Estimates, from a fitted model

# ML-estimated static dielectric constant; ML-estimated θ_D [K]; ML-estimated thermal conductivity κ [W m⁻¹ K⁻¹]; ML-estimated band gap [eV]
CaCo<sub>0.92</sub>Al<sub>0.1568</sub>Ga<sub>0.0032</sub>Si<sub>1.92</sub>O<sub>6</sub>, 8.4 610 3.9 4.0
Cs0.92Li0.08Ru4O8, 20.5 355 3.5 0.24
LiBrO<sub>3</sub> (P2<sub>1</sub>3, #198), 6.6 328 1.4 5.7
Co<sub>0.95</sub>Zn<sub>0.05</sub>TiO<sub>3</sub>, 22.3 567 3.6 2.2
CaSn<sub>2</sub>(IO<sub>4</sub>)<sub>2</sub>, 13.6 303 1.5 3.2
Li<sub>2</sub>Ca<sub>2.1</sub>Sr<sub>0.9</sub>Si<sub>3</sub>O<sub>10</sub>, 8.9 563 2.0 7.1
AgPtF<sub>3</sub>, 7.6 180 1.4 2.2
Ca<sub>2</sub>LaNbS<sub>6</sub>, 24.4 312 1.0 1.5